At the ML-r2SCAN level, Y10PdAl3 (space group P63/mmc) shows a Drude plasma frequency of 1.4 eV.
At the ML-r2SCAN level, YCoRu (space group Imma) shows a Drude plasma frequency of 3.8 eV.
According to ML-r2SCAN, TmBa$_{2}$Ca (space group R$\bar{3}$m) has a Drude plasma frequency of 1.8 eV.
At the ML-r2SCAN level, ZrNi$_{3}$Sc$_{2}$ (space group P6$_{3}$/mmc) shows a Drude plasma frequency of 3.4 eV.
At the ML-r2SCAN level, YZn$_{2}$Rh (space group Immm) shows a Drude plasma frequency of 4.6 eV.
At the ML-r2SCAN level, Sc4CoCu3 (space group P4/mmm) shows a Drude plasma frequency of 4.6 eV.
According to ML-r2SCAN, Ir$_{4}$PdHf$_{5}$ (space group P4/mmm) has a Drude plasma frequency of 5.5 eV.
According to ML-r2SCAN, Sn$_{6}$Ge$_{3}$Pd$_{8}$Au$_{16}$ (space group C2/m) has a Drude plasma frequency of 4.2 eV.